These calculated values have been blurred a little, so none is exact

Q: What does approximate HSE06 give for a complex of W replacing a Hf atom and an O_i interstitial in monoclinic HfO2?
A: The thermodynamic 0/-1 level above the valence band is 3.32 eV.